crystal & space group & case & theory & remark & result \\
\hline
Zn$_4$Ge$_4$Te$_7$O & #160 & - & ML-r2SCAN+rVV10 & without LO-TO splitting & highest phonon wavenumber at q = 0 (without LO–TO splitting) 401 cm-1 \\
Sr2ZnO2Br2 & I4/mmm & - & ML-r2SCAN+rVV10 & - & electron effective mass m* 0.39 m0 \\
BaTi$_{0.5}$Ge$_{0.5}$O$_3$/Sr$_{0.5}$Pb$_{0.5}$Sn$_{0.75}$Ge$_{0.25}$O$_3$ heterojunction grown on LaGaO$_3$(001) & - & - & an ML model of a dielectric-dependent hybrid + SOC & this method failed a lab check & conduction-band offset (Sr$_{0.5}$Pb$_{0.5}$Sn$_{0.75}$Ge$_{0.25}$O$_3$ minus BaTi$_{0.5}$Ge$_{0.5}$O$_3$) -1.01 eV \\
SrPd$_4$Pt & #65 & - & ML-DFT-r2SCAN & - & plasma energy 4.45 eV \\
LaCuGa6 & P4/mmm & - & ML-DFT-r2SCAN & - & room-temperature resistivity 22.5 μΩ-cm \\
PtMg$_3$ & #221 & - & ML-PBEsol + SOC & - & room-temperature resistivity 7.6 μΩ-cm \\
CaLi3Te3 & P63/m & (10-10) surface & ML-RPBE & - & DFT (RPBE) adsorption energy for H* 0.15 eV \\
RbTlEr4Ta2Mo4O24 & P2 & - & ML-PBE0 & 4f levels left out & estimated electronic band gap 4.56 eV \\
Ca$_5$BeTe$_6$ & #12 & - & ML-r2SCAN+rVV10 & - & formation energy from the elements -1.59 eV/atom \\
Zr$_3$Ga$_5$ & #63 & - & ML-DFT-r2SCAN & - & room-temperature resistivity 40.1 μΩ-cm \\
C$_5$H$_{12}$ClNO & #14 & - & ML-DFT-r2SCAN & - & estimated electronic band gap 5.99 eV \\
Fd$\bar{3}$m C(111)/P$\bar{4}$3m Cu$_3$NbS$_4$(110) stack & - & - & ML-r2SCAN+rVV10 & this method failed a lab check & work of separation 1.91 J/m² \\
Ti$_2$GeC & #194 & - & ML-DFT-r2SCAN & - & room-temperature resistivity 17.1 μΩ-cm \\
Rb$_3$Pb$_2$Br$_7$ & #139 & - & ML-DFT-HSE06 & - & estimated electronic band gap 2.56 eV \\
InGaAs (In fraction 0.125)/GaP heterojunction grown on Al$_{0.5625}$Ga$_{0.4375}$P(001) & - & - & ML-HSE06 + SOC & this method failed a lab check & valence-band offset (In$_{0.125}$Ga$_{0.875}$As minus GaP) 0.77 eV \\
SrZn$_2$Si$_2$O$_7$ & #63 & - & ML-DFT-r2SCAN & without LO-TO splitting & highest phonon wavenumber at q = 0 (without LO–TO splitting) 1052 cm-1 \\
Sr$_2$TaO$_3$N & #71 & - & ML-DFT-r2SCAN & - & static relative permittivity 49.2 \\
PbZn/a-HfO$_2$ & - & - & ML-DFT-r2SCAN & a learned potential made the glass; this method failed a lab check & gate electrode EWF 3.99 eV \\
AcZnPO & #129 & - & ML-DFT-r2SCAN & - & optical dielectric constant calculated with r2SCAN 7.90 \\
LiMgCdP3 & P-31m & - & ML-DFT-r2SCAN & - & static relative permittivity 19.9 \\
Y$_2$Co$_3$Ga & #166 & - & ML-DFT-r2SCAN & - & shear modulus of elasticity 42.3 GPa \\
FeIrGe & P-62m & (10-11) surface & ML-DFT-r2SCAN & - & surface energy 1.54 J/m² \\
GdNi$_3$O$_6$ (40$\bar{1}$) & #12 & - & ML-DFT-r2SCAN & - & surface energy 1.06 J/m² \\
Cmcm TlI(010) on P63/mmc AuSn(10-10), fit 2 & - & - & ML-r2SCAN+rVV10 & this method failed a lab check & work of separation 0.50 J/m² \\
Zr$_6$TiGa$_2$ & #189 & - & ML-DFT-r2SCAN & - & formation energy from the elements -0.30 eV/atom \\
NiFeP$_6$ & #12 & - & ML-DFT-r2SCAN & - & bulk modulus 148 GPa \\
Sr$_6$ZnSi$_{15}$N$_{30}$ & #82 & Nb substitutional on Si & ML-DD-RSH-CAM & further charges may be stable & acceptor ionization energy (0/-) 3.95 eV \\
BaCaCuO$_3$ & #15 & - & ML-DFT-HSE06 & - & estimated electronic band gap 3.13 eV \\
Si$_{0.78}$Ta$_{0.16}$Nb$_{0.06}$O$_{2.11}$ glass & - & - & ML-r2SCAN+rVV10 & a learned potential made the glass & formation energy relative to the pure elements -2.97 eV/atom \\
Sr$_3$Se$_2$O (010) & #71 & from the bulk band edges & ML-DFT-HSE06 & - & ionization energy 4.68 eV \\
SrTeSe$_2$ & #6 & H in an interstitial position & ML-DD-RSH-CAM & further charges may be stable & (+/0) charge transition level above the VBM 0.96 eV \\
two-layer Ta$_2$CuF$_{12}$ slab & - & - & ML-r2SCAN+rVV10 & this method failed a lab check & work of separation 0.287 J/m² \\